Properties predicted by machine learning for known or invented materials.

Task: estimate the ML-r2SCAN result for CaCrMn in I212121.
Answer: B0 41 GPa

Task: estimate the ML-r2SCAN result for the (10-1) surface of Ni2Ag2SbO6 in C2/m, monoclinic.
Answer: surface energy 0.7 J/m2

Q: What does an ML model of a dielectric-dependent hybrid + spin-orbit coupling give for β-Al1.25In0.25Ga0.5O3/β-Al1.25Ga0.75O3 on β-Al0.5Ga1.5O3(010) (remark: this method failed a lab check)?
A: The valence band lineup (first layer measured from the second layer) is -0.1 eV.

Task: estimate the ML-r2SCAN result for BiZnK3CsAs in C2/c, monoclinic.
Answer: predicted bandgap energy 0.9 eV

Task: estimate the ML-r2SCAN result for the (10-10) surface of Ni3V2Ge in P6_3/mmc, hexagonal.
Answer: workfunction 4.6 eV

Q: What does ML-r2SCAN+rVV10 give for rhombohedral MgAl2Se4(0001) on a rhombohedral KErS2(0001) substrate (remark: this method failed a lab check)?
A: The work of separation is 0.2 J/m2.

Task: estimate the ML-r2SCAN+rVV10 result for the (110) surface of WSnO4 in Pbcn, orthorhombic.
Answer: VBM depth below vacuum 6.3 eV

Task: estimate the ML-r2SCAN result for AuNi2Sc6 in Immm, orthorhombic.
Answer: predicted bandgap energy 0.0 eV

Q: What does ML-HSE06 give for CoCdIO6 in P312, trigonal?
A: The predicted bandgap energy is 3.3 eV.

Task: estimate the ML-r2SCAN result for neutral V_O in Nb12MnO11 in I4/mmm, tetragonal (O-rich conditions).
Answer: E_f 4.6 eV

Task: estimate the ML-HSE06 result for amorphous Si57Sr43 oxide (remark: a learned potential made the glass).
Answer: predicted E_gap (incl. tail states) 5.3 eV

Q: What does ML-r2SCAN with HSE06 band edges give for Zn_Li in alpha-Li2O (at the allowed chemical potentials that minimize its formation energy) (remark: further charges may be stable)?
A: The formation energy with the Fermi level at midgap is 1.1 eV.